Rough figures, taken from calculations and perturbed at random

formula & symmetry & system & method & remark & result \\
\hline
zinc-blende GaAs & F-43m & Cu on Ga's site next to Mg on Ga's site & approximate HSE06 & - & binding energy of the complex for Fermi energy at mid-gap (energy released on pairing) -0.08 eV \\
ferroelectric orthorhombic HfO2 & - & La-Al pair (La_Hf–Al_Hf) & approximate HSE06 & the host may rearrange around Al_Hf–La_Hf(0) & binding energy of the complex for Al_Hf[0] + La_Hf[0] ⇌ (Al_Hf–La_Hf)[0] (energy released on pairing) 1.62 eV \\
diamond cubic Si & Fd-3m & S on Si's site next to interstitial Ni & approximate HSE06 & - & binding energy of the complex for S_Si[+] + Ni_i[0] ⇌ (S_Si–Ni_i)[+] (energy released on pairing) 0.06 eV \\
beta-Ga2O3 & C2/m & Ge on Ga's site next to N on O's site & approximate HSE06 & the host may rearrange around Ge_Ga–N_O(+3) & binding energy of the complex for Ge_Ga[+] + N_O[2+] ⇌ (Ge_Ga–N_O)[3+] (energy released on pairing) -0.96 eV \\
bixbyite In2O3 & - & Si-Mg pair (Si_In–Mg_In) & approximate HSE06 & - & binding energy of the complex for Mg_In[−] + Si_In[+] ⇌ (Mg_In–Si_In)[0] (energy released on pairing) 0.39 eV \\
monoclinic ZrO2 & P21/c & Ca on Zr's site next to Sc on Zr's site & approximate HSE06 & the host may rearrange around Ca_Zr–Sc_Zr(0); the host may rearrange around Ca_Zr(0) & binding energy of the complex for Ca_Zr[0] + Sc_Zr[0] ⇌ (Ca_Zr–Sc_Zr)[0] (energy released on pairing) 0.97 eV \\
4H-SiC & P63mc & Mg on Si's site next to N on C's site & approximate HSE06 & - & binding energy of the complex for neutral defects (energy released on pairing) 3.83 eV \\
monoclinic ordered Hf0.5Zr0.5O2 & Pc & Sc-N pair (Sc_Hf–N_O), ordered mixed crystal & approximate HSE06 & - & binding energy of the complex for N_O[4+] + Sc_Hf[−] ⇌ (N_O–Sc_Hf)[3+] (energy released on pairing) 1.39 eV \\
zircon-type HfSiO4 & - & La-B pair (La_Hf–B_Si) & approximate HSE06 & - & binding energy of the complex for B_Si[+] + La_Hf[−] ⇌ (B_Si–La_Hf)[0] (energy released on pairing) 1.74 eV \\